According to ML-r²SCAN, without spin-orbit coupling, over all directions, Cd₂SnSiP₄ (#82) has a conduction-band effective mass of 0.158 m0.
At the ML-r²SCAN level, Cs9Si2Bi3O16 (Immm) shows a formation energy per atom of -1.80 eV atom⁻¹.
At the ML-r²SCAN+rVV10 level, a film of Re(0001) on Y₂O₃(110) (remark: this method failed a lab check) shows a W_sep of 1.46 J m⁻².
According to ML-r²SCAN+rVV10 with HSE06 band edges, monolayer SnSe on Pt(111) (remark: this method failed a lab check) has an electron injection barrier of 0.87 eV.
According to ML-r²SCAN, CrMn₂Fe₅ (#122) has a plasma energy ħω_p of 3.27 eV.
At the ML-r²SCAN+rVV10 level, Be₅Sb₂Te₄ (#141) shows an estimated E_gap of 1.05 eV.
At the ML-r²SCAN+rVV10 with HSE06 band edges level, monoclinic CuNbO₃(110) deposited on zinc-blende ZnTe(110) shows a ΔEv (film relative to the substrate) of -1.33 eV.
At the ML-r²SCAN and HSE06 level, NaRuO₃ (#62) shows an ε∞ of 11.2.